Surrogate-model predictions for real and hypothetical materials (not calculations)

Sr3AsP in P21/c, absolute temperature 300 K
functional: ML-r2SCAN+rVV10
lattice thermal conductivity κ_pure of isotopically pure material: 1.48 W/(m·K)

Co3SiGe9P6 in P6222
functional: ML-DFT-r2SCAN
isotopically pure average lattice thermal conductivity at 300 K (r2SCAN, BTE): 10.9 W/(m·K)

Na2PdC2 in P-3m1, absolute temperature 300 K
functional: ML-DFT-r2SCAN
lattice thermal conductivity κ_pure of isotopically pure material: 7.0 W/(m·K)

Cd4Al6Se12Co in I-43m
functional: ML-DFT-r2SCAN
isotopically pure average lattice thermal conductivity at 300 K (r2SCAN, BTE): 5.2 W/(m·K)

Pb5Al6O14 in P21/c, at 300 K
functional: ML-DFT-r2SCAN
lattice thermal conductivity κ_pure of isotopically pure material: 1.36 W/(m·K)

Ga3BiO6 in P-1
functional: ML-DFT-r2SCAN
isotopically pure average lattice thermal conductivity at 300 K (r2SCAN, BTE): 3.4 W/(m·K)

AcSnSbO6 in P-31c, absolute temperature 300 K
functional: ML-DFT-r2SCAN
lattice thermal conductivity κ_pure of isotopically pure material: 7.9 W/(m·K)

Rb4BiP3 in P21
functional: ML-DFT-r2SCAN
isotopically pure average lattice thermal conductivity at 300 K (r2SCAN, BTE): 0.40 W/(m·K)

FrFe(SeO4)2 in P21, absolute temperature 300 K
functional: ML-r2SCAN+U
lattice thermal conductivity κ_pure of isotopically pure material: 0.98 W/(m·K)

Mg15ZnSe8S8 in Fmm2
functional: ML-r2SCAN+rVV10
isotopically pure average lattice thermal conductivity at 300 K (r2SCAN, BTE): 11.3 W/(m·K)

Cs2Se2O7 in P21, temperature: 300
functional: ML-DFT-r2SCAN
isotopically pure average lattice thermal conductivity at 300 K (r2SCAN, BTE): 0.42 W/(m·K)

Ba2CaMg3S6 in Immm
functional: ML-DFT-r2SCAN
isotopically pure average lattice thermal conductivity at 300 K (r2SCAN, BTE): 2.50 W/(m·K)

Sr2Ca4Mg3As2P4 in C2/c, absolute temperature 300 K
functional: ML-r2SCAN+rVV10
lattice thermal conductivity κ_pure of isotopically pure material: 2.23 W/(m·K)

Y4Ga2O9 in P21/c, absolute temperature 300 K
functional: ML-DFT-r2SCAN
lattice thermal conductivity κ_pure of isotopically pure material: 2.32 W/(m·K)

Lu2Ge2Se5 in P-3m1
functional: ML-DFT-r2SCAN
isotopically pure average lattice thermal conductivity at 300 K (r2SCAN, BTE): 1.94 W/(m·K)

Rb4Y2Zn5Ge2S2O20 in P-1, absolute temperature 300 K
functional: ML-DFT-r2SCAN
lattice thermal conductivity κ_pure of isotopically pure material: 0.98 W/(m·K)